## CoNi9Ir (space group P2/m, #10)
ML-DFT (r2SCAN) results
average linear thermal expansion coefficient at 300 K: 10.8 ppm/K

## LiAl3 (space group P63/mmc, #194)
ML-r²SCAN, quasi-harmonic to first order results
r2SCAN-calculated average linear thermal expansivity at T = 300 K: 20.0 ppm/K

## Sr2OSe (space group P21/c, #14)
ML-r²SCAN, quasi-harmonic to first order results
r2SCAN-calculated average linear thermal expansivity at T = 300 K: 12.8 ppm/K

## CrCoO2Br (space group Cc)
ML-r²SCAN, quasi-harmonic to first order results
r2SCAN-calculated average linear thermal expansivity at T = 300 K: 9.5 ppm/K

## CaAl (space group Cmcm, #63)
ML-DFT (r2SCAN) results
average linear thermal expansion coefficient at 300 K: 16.2 ppm/K

## NbPtGa (space group P-6m2, #187)
ML-r²SCAN, quasi-harmonic to first order results
r2SCAN-calculated average linear thermal expansivity at T = 300 K: 8.2 ppm/K

## Ni2CaCu (space group Fm-3m, #225)
ML-DFT (r2SCAN) results
average linear thermal expansion coefficient at 300 K: 17.0 ppm/K

## Ca4CuP3 (space group P63/mmc, #194)
ML-r²SCAN, quasi-harmonic to first order results
r2SCAN-calculated average linear thermal expansivity at T = 300 K: 14.0 ppm/K

## Y3HfGe12 (space group Cmcm, #63)
ML-r²SCAN, quasi-harmonic to first order results
r2SCAN-calculated average linear thermal expansivity at T = 300 K: 14.8 ppm/K

## LiLaMg2 (space group P42/mmc, #131)
ML-r²SCAN, quasi-harmonic to first order results
r2SCAN-calculated average linear thermal expansivity at T = 300 K: 19.7 ppm/K

## Ca4Y7Zn4PdAu16 (space group P3m1, #156)
ML-r²SCAN, quasi-harmonic to first order results
r2SCAN-calculated average linear thermal expansivity at T = 300 K: 15.0 ppm/K

## LuGaN2 (space group I-42d, #122)
ML-DFT (r2SCAN) results
average linear thermal expansion coefficient at 300 K: 3.8 ppm/K

## MnPt2Ge3 (space group Pnma)
ML-r²SCAN, quasi-harmonic to first order results
r2SCAN-calculated average linear thermal expansivity at T = 300 K: 11.4 ppm/K

## Ti4U2ON (space group P-3m1, #164)
ML-r²SCAN, quasi-harmonic to first order results
r2SCAN-calculated average linear thermal expansivity at T = 300 K: 7.7 ppm/K

## La3Y2Zn4Cu9Ag2 (space group Pm-3m)
ML-r²SCAN, quasi-harmonic to first order results
r2SCAN-calculated average linear thermal expansivity at T = 300 K: 17.1 ppm/K

## SrBi2SiO6 (space group P21/c, #14)
ML-r²SCAN, quasi-harmonic to first order results
r2SCAN-calculated average linear thermal expansivity at T = 300 K: 10.8 ppm/K

## Fe3PtN (space group Pmma, #51)
ML-DFT (r2SCAN) results
average linear thermal expansion coefficient at 300 K: 10.6 ppm/K

## Al21In3Fe8Co8 (space group P3m1)
ML-r²SCAN, quasi-harmonic to first order results
r2SCAN-calculated average linear thermal expansivity at T = 300 K: 11.0 ppm/K

## Zn7SiSb4AsP9 (space group Pbcm, #57)
ML-r²SCAN, quasi-harmonic to first order results
r2SCAN-calculated average linear thermal expansivity at T = 300 K: 7.6 ppm/K

## Y2Mo2O7 (space group I41/a, #88)
ML-r²SCAN+U results
average linear thermal expansion coefficient at 300 K: 9.3 ppm/K

## Ca9Ga2Mo5O19 (space group Pmm2, #25)
ML-DFT (r2SCAN) results
average linear thermal expansion coefficient at 300 K: 7.9 ppm/K

## ScNi3Al9 (space group R32)
ML-r²SCAN, quasi-harmonic to first order results
r2SCAN-calculated average linear thermal expansivity at T = 300 K: 9.9 ppm/K

## CaAu2Si2 (space group I4/mmm)
ML-r²SCAN, quasi-harmonic to first order results
r2SCAN-calculated average linear thermal expansivity at T = 300 K: 16.0 ppm/K

## Y3ThN4 (space group R-3m, #166)
ML-r²SCAN, quasi-harmonic to first order results
r2SCAN-calculated average linear thermal expansivity at T = 300 K: 7.8 ppm/K